These calculated values have been blurred a little, so none is exact

Formula & Space group & System & Theory & Remark & Result \\
\hline
rhombohedral YOF & - & platinum diffusing interstitially, +2 charge state & approximate r2SCAN & In r2SCAN the search met a form with two or more host atoms on other elements' sites, 2.5 eV under the path's top; The r2SCAN search in 96 sites also met a path whose top is at only about 2.0 eV & migration energy barrier E_m parallel to the (0 0 1) plane 3.37 eV \\
β-Ga2O3 & - & lithium diffusing interstitially, +1 charge state & approximate HSE06 & - & migration barrier height along [0 1 0] 1.02 eV \\
SiC & P63mc & Ar migration by the interstitial mechanism, 4H, charge 0 & approximate r2SCAN & At the highest saddle the closed shell isn't the lowest electronic state & migration energy barrier E_m parallel to the (0 0 1) plane 2.43 eV \\
zinc-blende BN & - & bromine diffusing interstitially, +1 charge state & approximate r2SCAN & - & 3D migration energy barrier E_m 5.75 eV \\
bixbyite Y2O3 & - & ruthenium diffusing interstitially, +2 charge state & approximate r2SCAN & At the highest saddle the closed shell isn't the lowest electronic state; If the spin changes on the way, to 2 unpaired electrons, the barrier in r2SCAN could be as low as 3.00 eV; If the spin changes on the way, to 2 unpaired electrons, the barrier in HSE06 could be as low as 3.08 eV; If the spin changes on the way, to 4 unpaired electrons, the barrier in r2SCAN in the smaller cell could be as low as 3.35 eV & 3D migration energy barrier E_m 4.13 eV \\
wurtzite AlN & - & cobalt diffusing interstitially, neutral, unpaired electrons: 1 & approximate r2SCAN & The lowest form's or the saddle's largest moves, in the smaller cell and then in HSE06, add up to over 0.8 Å, so HSE06's value is less sure & migration energy barrier E_m parallel to the (0 0 1) plane 0.9 eV \\
diamond-cubic Ge & - & sodium diffusing interstitially, +1 charge state & approximate r2SCAN & - & 3D migration energy barrier E_m 1.28 eV \\
polar orthorhombic HfO2 & - & titanium diffusing interstitially, +2 charge state, unpaired electrons: 2 & approximate r2SCAN & r2SCAN's barrier changed by +0.40 eV from the smaller supercell to the larger, so it may not be converged in the cell's size; If the spin changes on the way, to 0 unpaired electrons, the barrier in r2SCAN could be as low as 2.57 eV & migration barrier height along [0 0 1] 3.08 eV \\
zinc-blende GaP & - & antimony diffusing interstitially, -1 charge state & approximate HSE06 & - & 3D migration energy barrier E_m 1.9 eV \\
wurtzite BeO & - & vacancy-assisted diffusion of substitutional nitrogen on oxygen sites, -1 charge state & approximate r2SCAN & At the highest saddle the closed shell isn't the lowest electronic state & migration energy barrier E_m parallel to the (0 0 1) plane 5.71 eV \\
Al2O3 & C2/m & In migration by the interstitial mechanism, θ-phase, charge +3 & approximate HSE06 & The r2SCAN search in the smaller supercell gave a path whose top lies 0.5 eV above this path's highest saddle in that same cell; In r2SCAN a form with the displaced host atom further from the guest, or the host further rearranged, lies up to 0.5 eV below the lowest compact form; The r2SCAN search in 100 sites also met a path whose top is at only about 0.8 eV & migration barrier height along [0 1 0] 1.73 eV \\
α-quartz SiO2 & - & bromine diffusing interstitially, -1 charge state & approximate r2SCAN & The lowest form's or the saddle's largest moves, in the smaller cell and then in HSE06, add up to over 0.8 Å, so HSE06's value is less sure & migration barrier height along [0 0 1] 0.37 eV \\
tetragonal SnO & - & tungsten diffusing interstitially, +2 charge state, unpaired electrons: 2 & approximate r2SCAN & The search reached its limit of time before it had tried every likely hop, so a lower path is likelier than usual; r2SCAN's barrier changed by +0.36 eV from the smaller supercell to the larger, so it may not be converged in the cell's size; If the spin changes on the way, to 0 unpaired electrons, the barrier in r2SCAN could be as low as 2.15 eV; If the spin changes on the way, to 0 unpaired electrons, the barrier in HSE06 could be as low as 2.08 eV & migration energy barrier E_m parallel to the (0 0 1) plane 2.27 eV \\
rhombohedral LaAlO3 & - & vacancy-assisted diffusion of substitutional chlorine on oxygen sites, +3 charge state & approximate r2SCAN & The guest and the vacancy have formal charges of one sign, so they may repel, and be kept together only by the definition & 3D migration energy barrier E_m 0.84 eV \\
fluorite-type CaF2 & - & vacancy-assisted diffusion of substitutional lithium on calcium sites, -3 charge state & approximate HSE06 & The guest and the vacancy have formal charges of one sign, so they may repel, and be kept together only by the definition & 3D migration energy barrier E_m 1.7 eV \\
zinc-blende InP & - & gallium diffusing interstitially, +3 charge state & approximate HSE06 & - & 3D migration energy barrier E_m 1.36 eV \\
diamond-cubic Si & - & hafnium diffusing interstitially, neutral, unpaired electrons: 2 & approximate r2SCAN & If the spin changes on the way, to 0 unpaired electrons, the barrier in HSE06 could be as low as 2.17 eV & 3D migration energy barrier E_m 1.81 eV \\
ordered zinc-blende In0.5Ga0.5As & - & zinc diffusing interstitially, +2 charge state & approximate HSE06 & - & migration energy barrier E_m parallel to the (0 0 1) plane 0.29 eV \\
wurtzite ZnO & - & hydrogen diffusing interstitially, +1 charge state & approximate HSE06 & - & 3D migration energy barrier E_m 0.88 eV \\
GaN & P63mc & Br migration by the interstitial mechanism, wurtzite, charge -1 & approximate HSE06 & - & 3D migration energy barrier E_m 1.24 eV \\
hexagonal La2O3 & - & vacancy-assisted diffusion of substitutional titanium on lanthanum sites, -2 charge state & approximate r2SCAN & - & migration energy barrier E_m parallel to the (0 0 1) plane 2.15 eV \\
tetragonal SrTiO3 & - & nickel diffusing interstitially, +2 charge state & approximate r2SCAN & At the highest saddle the closed shell isn't the lowest electronic state; If the spin changes on the way, to 2 unpaired electrons, the barrier in r2SCAN could be as low as 1.77 eV; If the spin changes on the way, to 2 unpaired electrons, the barrier in HSE06 could be as low as 1.78 eV & 3D migration energy barrier E_m 2.77 eV \\
Y3Al5O12 & Ia-3d & C migration by the interstitial mechanism, garnet, charge +4 & approximate HSE06 & - & 3D migration energy barrier E_m 2.23 eV \\
zircon-type HfSiO4 & - & molybdenum diffusing interstitially, +2 charge state, unpaired electrons: 2 & approximate HSE06 & - & migration barrier height along [0 0 1] 1.1 eV \\